Hf3HgN in P-3m1, (0001) surface by ML-r²SCAN -> E_vac − EF 4.4 eV
(001) Lu2SiS surface in I4_1/amd by ML-r2SCAN+rVV10 -> E_vac − EF 3.9 eV